Predictions of a model fitted to DFT for possibly hypothetical materials (not calculations):

ML-r2SCAN meta-GGA run on Yb4Pb3O12 (space group P-1) finished: bulk modulus B0 = 154 GPa
ML-HSE06 with spin–orbit coupling run on junction between Si1−xGex (x = 0.0625) and Si1−xSnx (x = 0.03125) grown on Si0.125Ge0.875(110) (remark: this method failed a lab check) finished: valence band offset of Si0.9375Ge0.0625 with respect to Si0.96875Sn0.03125 = -0.01 eV
ML-r2SCAN+rVV10 run on HfSe2 monolayer contacted by IrTe2 finished: unrelaxed interfacial cleavage energy = 0.28 J m-2
ML-r2SCAN, quasi-harmonic to first order run on Pd9Bi7Co14Ta3Se (space group Pmm2) finished: r²SCAN orientation-averaged coefficient of linear thermal expansion at room temperature = 12.0 10⁻⁶/K
ML-r2SCAN with HSE06 band edges run on CNAS (NbAl3Ca3Si2O14), substitutional Be on the Al site (remark: further charges may be stable) finished: acceptor ionization energy (0/-) = 1.70 eV
ML-r2SCAN+rVV10 run on amorphous silicon gallium yttrium oxide (Si0.85Ga0.08Y0.07O1.925) (remark: a learned potential made the glass) finished: E_form = -2.95 eV atom⁻¹
ML-r2SCAN with HSE06 band edges run on SrAs2O6 (space group P-31m), O vacancy (remark: further charges may be stable) finished: acceptor ionization energy (0/-) = 4.68 eV
ML-r2SCAN+rVV10 run on amorphous Ge-S-In (34 at.% S and 14 at.% In, balance Ge) (remark: a learned potential made the glass) finished: E_form = -0.15 eV atom⁻¹